Surrogate-model predictions

According to estimated r2SCAN+rVV10, the tetragonal BaSrTi₂O₆(100) [perovskite (110)]/orthorhombic CaTiO₃(001) interface has a W_sep of 1.33 J m-2.
At the estimated r2SCAN+rVV10 level, the δ-Ni₂Si(001)/orthorhombic antiperovskite Sr₃SiO(100) interface (remark: this method failed a lab check: work of separation) shows a W_sep of 1.9 J m-2.
At the estimated r2SCAN+rVV10 level, the cubic Ag₃PO₄(100)/orthorhombic PtGeSe(010) interface shows a W_sep of 1.19 J m-2.
According to estimated r2SCAN+rVV10, the cubic V₃Sb(100)/rhombohedral Bi₂Se₃(0001) interface (remark: this method failed a lab check: work of separation) has a W_sep of 2.12 J m-2.
At the estimated r2SCAN+rVV10 level, the hexagonal Tb(0001)/hexagonal BaAg₅(112̄1) interface shows a W_sep of 2.18 J m-2.
At the estimated r2SCAN+rVV10 level, the Ca(001)/TiC(001) (rock salt type) interface (remark: this method has passed no lab check, and failed one on pairs that react) shows a W_sep of 1.58 J m-2.
According to estimated r2SCAN+rVV10, the cubic ScPt₃(110)/cubic YNiBi(110) interface (remark: this method failed a lab check: work of separation) has a W_sep of 3.14 J m-2.
According to estimated r2SCAN+rVV10, the tetragonal YB₄(100)/fcc Au(100) interface has a W_sep of 2.77 J m-2.
According to estimated r2SCAN+rVV10, P6/mmm VB2(10-12) on Pnnm OsP2(101) (remark: this method failed a lab check: work of separation) has a W_sep of 3.71 J m-2.
At the estimated r2SCAN+rVV10 level, Imm2 Cu2SnTe3(010) on P63/mmc Co(10-11) shows a W_sep of 1.76 J m-2.
At the estimated r2SCAN+rVV10 level, P63mc GaN(10-10) on I4/mmm BaO2(001) shows a W_sep of 0.76 J m-2.
At the estimated r2SCAN+rVV10 level, the hexagonal Zr₃Al₃C₅(0001)/trigonal Nd₂O₂S(0001) interface (remark: this method failed a lab check: work of separation) shows a W_sep of 1.57 J m-2.